Values estimated by a neural network for materials that may not exist.

Task: estimate the ML-r2SCAN meta-GGA result for v_O (q = 0) in Nd₃GdAl₄O₁₂ (Pm, no. 6) (O-rich).
Answer: defect formation energy 6.87 eV

Task: estimate the ML-r2SCAN+rVV10 result for Rh₂TiTe₄ (C2/m, no. 12) (remark: without LO-TO splitting).
Answer: top optical phonon 222 cm-1

Task: estimate the ML-r2SCAN meta-GGA result for LuLa7O12 (I212121).
Answer: bulk modulus 125 GPa

Q: What does ML-r2SCAN meta-GGA give for C₃Se₁₆N (R32, no. 155)?
A: The electronic permittivity by r2SCAN is 6.35.

Task: estimate the ML-r2SCAN meta-GGA result for K₆BaBr₂Cl₆ (Fm3̄m, no. 225).
Answer: electronic permittivity by r2SCAN 2.29

Task: estimate the ML-r2SCAN+rVV10 result for P₉₃C₇ glass (at.%, ρ = 2.412 g/cm³) (remark: a learned potential made the glass).
Answer: formation energy 0.21 eV/atom

Task: estimate the ML-r2SCAN+rVV10 result for the (1 0 1̄) face of Hg₇In₃₂CrSe₂₄ (P1, no. 1).
Answer: surface energy 0.43 J/m2

Q: What does ML-r2SCAN+rVV10 give for the sodium(110)/V-terminated trivanadium silicide (001) interface (remark: this method failed a lab check)?
A: The work of separation is 1.31 J/m².

Q: What does ML-r2SCAN+rVV10 give for HfO₂–La₂O₃–SiO₂ glass (63.2 mol% HfO₂, 17 mol% La₂O₃, 19.9 mol% SiO₂) (remark: a learned potential made the glass)?
A: The formation energy is -3.63 eV/atom.

Q: What does ML-r2SCAN meta-GGA give for Tl3Ca on amorphous HfSiO4 (remark: a learned potential made the glass; this method failed a lab check)?
A: The effective work function is 3.71 eV.

Q: What does ML-r2SCAN+rVV10 give for TlCl (Pa-3)?
A: The energy of formation is -1.18 eV/atom.

Q: What does ML-r2SCAN meta-GGA give for the Sr₃Ta/a-Al₂O₃ interface (remark: a learned potential made the glass; this method failed a lab check)?
A: The effective work function is 3.27 eV.

Q: What does ML-r2SCAN meta-GGA give for La₃MgCu₂ (P4/mmm, no. 123)?
A: The predicted band gap is 0.00 eV.

Q: What does ML-r2SCAN meta-GGA give for the triiron silicide/a-SiO₂ interface (remark: a learned potential made the glass; this method failed a lab check)?
A: The effective work function is 4.30 eV.

Q: What does ML-r2SCAN+rVV10 give for RbTl₅Br₆ (C2/m, no. 12)?
A: The mean electron mass is 0.43 m_e.

Q: What does ML-r2SCAN meta-GGA give for Li₂VO₂(AsO₄) (Pna2₁, no. 33) (remark: without LO-TO splitting)?
A: The top optical phonon is 994 cm-1.

Task: estimate the ML-r2SCAN meta-GGA result for La₂O₃–SiO₂–Ta₂O₅ glass (30.5 mol% La₂O₃, 47.3 mol% SiO₂, 22.1 mol% Ta₂O₅) (remark: a learned potential made the glass).
Answer: static dielectric constant 15.5

Q: What does ML-r2SCAN meta-GGA give for the (1 1 0) face of CuMoN₂ (I4̄2d, no. 122)?
A: The surface energy is 0.96 J/m2.

Q: What does ML-PBEsol+U give for LaSmZr₂O₇ (Imma, no. 74) (remark: without LO-TO splitting)?
A: The top optical phonon is 759 cm-1.

Q: What does ML-r2SCAN meta-GGA give for HfScCrIr (P4/mmm, no. 123)?
A: The predicted band gap is 0.00 eV.

Task: estimate the ML-r2SCAN meta-GGA result for the Ni₃Pb/a-ZrO₂ interface (remark: a learned potential made the glass; this method failed a lab check).
Answer: effective work function 4.22 eV

Q: What does ML-r2SCAN meta-GGA give for the (31̄2̄1) face of ordered Hf₀.₁₂₅Zr₀.₈₇₅OSe (R3, no. 146)?
A: The ionization energy is 6.00 eV.

Q: What does ML-r2SCAN meta-GGA give for MgSc3GeN5 (P2/m)?
A: The predicted band gap is 0.72 eV.

Q: What does ML-r2SCAN+rVV10 with HSE06 band edges give for P-3m1 Ta2C(10-10) on Fm-3m SrTe(100) (remark: this method failed a lab check)?
A: The electron barrier is 0.31 eV.